Approximate values from a learned model for possibly hypothetical materials (not calculations)

ML-r²SCAN+rVV10 run on CrGdI6 (chromium gadolinium iodide) (space group C2) finished: hole mass = 1.33 m_e
ML-r²SCAN with HSE06 band edges run on Ho on top of β-Ga2O3(-201) (remark: this method failed a lab check; 4f levels left out) finished: electron barrier = -0.16 eV
ML-r²SCAN run on Be3Th2HfAc3N9 (space group P2_1/m), neutral thorium vacancy, at the Th-rich extreme finished: formation energy = 8.75 eV
ML-r²SCAN run on Fe-Ni-Y glass (27 at.% Ni and 15 at.% Y, balance Fe) (remark: a learned potential made the glass) finished: formation energy = 0.02 eV/atom
ML-r²SCAN run on HfTaCP (space group P-62m) finished: resistivity at 300 K = 17.6 μΩ cm
ML-r²SCAN run on Pu5As4In (space group Immm) finished: bulk modulus = 66 GPa
ML-HSE06 with spin-orbit coupling where it matters, over all directions run on Bi3AsO7 (space group Cmcm), carriers: both finished: electron effective mass = 0.47 m_e
ML-r²SCAN+rVV10 with HSE06 band edges run on Fm-3m LiCl(100) on F-43m InSb(111)A finished: valence offset (film less substrate) = -3.97 eV
ML-r²SCAN+rVV10 with HSE06 band edges run on Pnma SrCO3(001) on Pnma SrZnO2(001) finished: valence offset (film less substrate) = -1.15 eV
ML-r²SCAN and HSE06 run on W3O12B2 (space group P-3) finished: static dielectric constant = 23.1
ML-r²SCAN+rVV10 with HSE06 band edges run on CaMg2Bi2 intermetallic (space group P-3m1), nickel substituting for magnesium (remark: further charges may be stable) finished: transition level above valence band (0/-1) = 0.28 eV
ML-r²SCAN run on ScWMn4 intermetallic (space group F-43m) finished: formation energy = 0.11 eV/atom